Surrogate-model predictions

| Crystal | Symmetry | System | Theory | Remark | Result |
|---|---|---|---|---|---|
| anatase TiO2 | - | diffusion of the Zn_Ti-Vac_Ti complex, q=-4 | ML-r2SCAN | - | migration barrier 2.21 eV |
| HfZrO4 | Pc | Te on O's site next to interstitial H, an ordered alloy | estimated HSE06 | - | pairing energy (positive = bound) for (Te_O-H_i)^{7+} from Te_O^{6+} + H_i^{1+} -0.46 eV |
| wurtzite AlN | P63mc | vacancy of Al next to interstitial N | surrogate HSE06 | - | pairing energy (positive = bound) for (Vac_Al-N_i)^{1-} from Vac_Al^{1-} + N_i^{0} 3.51 eV |
| Si | - | chromium diffusing interstitially, q=-1 | ML-estimated HSE06 | - | migration barrier 0.73 eV |
| β-Si3N4 | - | indium–magnesium complex (In_Si–Mg_Si) | estimated HSE06 | shallow levels aren't counted | (1+/0) defect level above the top of the valence band 0.16 eV |
| zinc-blende InP | F-43m | Ni on In's site next to interstitial Cl | ML-HSE06 | - | pairing energy (positive = bound) for Fermi energy at mid-gap 0.93 eV |
| hexagonal La2O3 | P-3m1, no. 164 | phosphorus–vacancy complex (P_O–Vac_O) | surrogate HSE06 | - | pairing energy (positive = bound) for (P_O-Vac_O)^{0} from P_O^{1-} + Vac_O^{1+} 0.56 eV |
| wurtzite BeO | - | diffusion of the Nb_Be-Vac_Be complex, q=-1 | ML-HSE06 | - | migration barrier 2.52 eV |
| monoclinic InGaZnO4 | P2/m, no. 10 | lutetium–nitrogen complex (Lu_Ga–N_O), modeled as an ordered alloy | ML-predicted HSE06 | - | pairing energy (positive = bound) for Fermi energy at mid-gap -0.24 eV |
| 4H-SiC | - | vacancy-mediated vanadium diffusion on the carbon sublattice, q=-2 | ML-r2SCAN | - | migration barrier 4.03 eV |
| bixbyite Sc2O3 | - | tungsten diffusing interstitially, q=+6 | estimated r2SCAN | - | migration barrier 2.51 eV |
| α-quartz SiO2 | P3221, no. 154 | phosphorus–hydrogen complex (P_Si–H_i) | estimated HSE06 | - | pairing energy (positive = bound) for (P_Si-H_i)^{0} from P_Si^{1+} + H_i^{1-} 2.45 eV |
| 2H-WS2 | - | lithium–molybdenum complex (Li_W–Mo_W) | ML-HSE06 | - | pairing energy (positive = bound) for (Li_W-Mo_W)^{2-} from Li_W^{2-} + Mo_W^{0} 0.04 eV |
| cubic Y2O3 | Ia-3 | Sr on Y's site next to interstitial N | ML-estimated HSE06 | - | pairing energy (positive = bound) for (Sr_Y-N_i)^{3-} from Sr_Y^{1-} + N_i^{2-} -0.4 eV |
| monoclinic HfO2 | P21/c, no. 14 | silver–carbon complex (Ag_Hf–C_Hf) | ML-estimated HSE06 | - | pairing energy (positive = bound) for (Ag_Hf-C_Hf)^{5-} from Ag_Hf^{3-} + C_Hf^{2-} -0.22 eV |
| In2O3 | Ia-3 | Cl migration by the interstitial mechanism, bixbyite, charge +3 | ML-HSE06 | - | migration barrier 1.85 eV |
| diamond (C) | - | vacancy–manganese complex (Vac_C–Mn_i) | ML-HSE06 | shallow levels aren't counted | (1+/0) defect level above the top of the valence band 1.97 eV |
| cubic BN | F-43m, no. 216 | iron–oxygen complex (Fe_B–O_N) | ML-predicted HSE06 | - | pairing energy (positive = bound) for (Fe_B-O_N)^{1+} from Fe_B^{0} + O_N^{1+} 0.75 eV |
| GaAs | - | indium–manganese complex (In_Ga–Mn_i) | surrogate HSE06 | - | pairing energy (positive = bound) for (In_Ga-Mn_i)^{2+} from In_Ga^{0} + Mn_i^{2+} 0.05 eV |
| Ge | Fd-3m | H migration by the vacancy mechanism, diamond-cubic, on Ge's site, paired with a vacancy of Ge, charge +1 | ML-predicted r2SCAN | - | migration barrier 1.27 eV |
| zinc-blende CdTe | F-43m | As on Te's site next to Ge on Cd's site | estimated HSE06 | shallow levels aren't counted | (1+/1-) defect level above the top of the valence band 1.18 eV |
| 2H-WSe2 | - | aluminum–lithium complex (Al_W–Li_i) | ML-HSE06 | shallow levels aren't counted | (0/1-) defect level above the top of the valence band 0.19 eV |
| α-Al2O3 | R-3c, no. 167 | carbon–indium complex (C_O–In_Al) | surrogate HSE06 | - | pairing energy (positive = bound) for neutral defects 0.4 eV |
| MgO | - | arsenic–germanium complex (As_Mg–Ge_Mg) | ML-predicted HSE06 | - | pairing energy (positive = bound) for (As_Mg-Ge_Mg)^{1-} from As_Mg^{1-} + Ge_Mg^{0} 1.18 eV |